Estimated by a model fitted to DFT

At the ML-predicted r²SCAN+rVV10 level, C15 NdPt2(110)/hexagonal ZnO(11-20) (remark: this method failed a lab check: work of separation) shows a work per unit area to separate the interface into two free surfaces of 2.28 J m⁻².
At the ML-predicted r²SCAN+rVV10 level, Pnnm NiSb2(010) on R-3m RbTbSe2(10-14) (remark: this method failed a lab check: work of separation) shows a work per unit area to separate the interface into two free surfaces of 0.4 J m⁻².